| compound | space group | case | theory | remark | result |
|---|---|---|---|---|---|
| orthorhombic Mg2CuO3 | #44 | temperature: 300 | ML-r2SCAN+rVV10 | - | lattice contribution to the thermal conductivity at 300 K (directional average, single isotope per element, r2SCAN + BTE) 28 W/(m·K) |
| largely disordered IrSr electrode on ZrO2, with 7 O/nm² at the interface | - | - | ML-DFT (r2SCAN) | a learned potential made the glass | ideal work of separation with unrelaxed surfaces 3.1 J m-2 |
| orthorhombic Na3Mg2TaO6 | #70 | T = 300 K | ML-DFT (r2SCAN) | - | kL (no isotope scattering) 6 W/(m·K) |
| film of Dy0.9Sm0.1O1.09N0.27 on Si | - | - | ML-r2SCAN with hybrid band edges | a learned potential made the glass; this method failed a lab check; 4f levels left out | conduction-edge offset (Dy0.9Sm0.1O1.09N0.27 relative to Si) 1.2 eV |
| amorphous Sr30As4Te38Se28 | - | - | ML-r2SCAN+rVV10 | a learned potential made the glass | ρ 5.1 g cm⁻³ |
| NbCrN deposited on diamond(111) | - | - | ML-r2SCAN with HSE06 band edges | this method failed a lab check | barrier height ΦBn 4.2 eV |
| triclinic Tl2Zr2O7 | #2 | Tl vacancy migration, ion charge: 1, path: the easiest | ML-r2SCAN on a learned potential's paths | - | E_mig 1.4 eV |
| monoclinic KZnGaTe3 | #8 | Ga-on-Zn antisite defect (Ga(Zn)), defect formation energy minimized over growth conditions | ML-r2SCAN+rVV10 with HSE06 band edges | further charges may be stable | formation energy (EF = Eg/2) 0.2 eV |
| Al0.6875Ga0.3125As0.75P0.25/Zn0.6875Cd0.3125S on GaAs(110) | - | - | ML-HSE06 with spin–orbit coupling | this method failed a lab check | Ec(Zn0.6875Cd0.3125S) - Ec(Al0.6875Ga0.3125As0.75P0.25) -0.5 eV |
| P42/mnm IrO2(110) on F-43m CdSe(111)A, fit 3 | - | - | ML-r2SCAN+rVV10 with HSE06 band edges | this method failed a lab check | barrier height ΦBn 0.4 eV |
| Zn2Sb2O2S3 | C2/m | (110) surface, from the bulk band edges | ML-hybrid DFT (HSE06) | - | E_vac − E_VBM 5.7 eV |
| trigonal AcZnIO6 | #149 | - | ML-DFT (r2SCAN) | - | predicted band gap 2.9 eV |